Neural-network predictions for materials that may not exist (not calculations).

an ML model of a dielectric-dependent hybrid + SOC run on PbZrO3/BiScO3 interface, coherently strained to (001)-oriented BaHf0.5Ge0.5O3 (remark: this method failed a lab check) finished: VBM of PbZrO3 relative to BiScO3 = 0.11 eV
ML-DFT-r2SCAN run on crystalline Hf3Ti gate on amorphous Al2O3 (remark: a learned potential made the glass) finished: work of adhesion Wad for rigid separation = 4.18 J/m2